Compound  Symmetry  Case  Theory  Site-exchange energy for two neighboring atoms [eV]
FeSn<sub>2</sub>  No. 63  Fe–Sn antisite pair, charge: 0  ML-DFT (r2SCAN)  2.12
Ti<sub>2</sub>AlCu<sub>14</sub>Se<sub>12</sub>  No. 18  Cu–Se antisite pair, charge: 0  ML-DFT (r2SCAN)  2.53
Fe<sub>12</sub>PdAu<sub>3</sub>  No. 189  Pd–Fe antisite pair, charge: 0  ML-DFT (r2SCAN)  -0.18
Sc<sub>8</sub>MgAg<sub>2</sub>  No. 12  Mg–Ag antisite pair, charge: 0  ML-DFT (r2SCAN)  0.15
Sc<sub>2</sub>PTe  No. 28  Sc–P antisite pair, charge: 0  ML-DFT (r2SCAN)  5.81
BGaSb<sub>2</sub>  No. 122  Ga–B antisite pair, charge: 0  ML-r²SCAN+rVV10  0.43
LaIn<sub>2</sub>CuPd<sub>3</sub>  No. 25  Pd–In antisite pair, charge: 0  ML-DFT (r2SCAN)  0.87
Y5Hf3N8  R-3m  Hf and Y on each other's sites, charge: 0  ML-DFT (r2SCAN)  -0.05
SnSb<sub>4</sub>O<sub>7</sub>  No. 15  Sn–Sb antisite pair, charge: 0  ML-DFT (r2SCAN)  1.11
TiRhSi  Pnma  Rh and Si on each other's sites, charge: 0  ML-DFT (r2SCAN)  2.04
Sc<sub>4</sub>CuAg<sub>2</sub>  No. 139  Ag–Sc antisite pair, charge: 0  ML-DFT (r2SCAN)  1.18
InZr3S  Pnma  In and Zr on each other's sites, charge: 0  ML-DFT (r2SCAN)  2.46
NbCo<sub>2</sub>  No. 11  Nb–Co antisite pair, charge: 0  ML-r²SCAN+rVV10  1.35
MnIr  P4/mmm  Mn and Ir on each other's sites, charge: 0  ML-DFT (r2SCAN)  1.39
GaMoO<sub>3</sub>  No. 11  Ga–Mo antisite pair, charge: 0  ML-r²SCAN+U  1.92
Li<sub>2</sub>ZnS<sub>2</sub>  No. 72  Li–Zn antisite pair, charge: 0  ML-DFT (r2SCAN)  0.77
YPd<sub>2</sub>Al<sub>2</sub>B  No. 123  Al–B antisite pair, charge: 0  ML-DFT (r2SCAN)  1.93
CrFe14Si  Cmmm  Cr and Fe on each other's sites, charge: 0  ML-DFT (r2SCAN)  -0.30
PuPdAl  Imma  Pd and Pu on each other's sites, charge: 0  ML-DFT (r2SCAN)  1.84
Sr<sub>3</sub>Al<sub>2</sub>Si<sub>2</sub>  No. 71  Al–Si antisite pair, charge: 0  ML-DFT (r2SCAN)  0.50
K<sub>2</sub>F  No. 164  K–F antisite pair, charge: 0  ML-DFT (r2SCAN)  3.12
NiIrSi<sub>2</sub>  No. 31  Ir–Ni antisite pair, charge: 0  ML-DFT (r2SCAN)  0.44
MoNb<sub>15</sub>  No. 65  Nb–Mo antisite pair, charge: 0  ML-DFT (r2SCAN)  -0.04
NiPtCuAl  No. 216  Cu–Ni antisite pair, charge: 0  ML-DFT (r2SCAN)  -0.02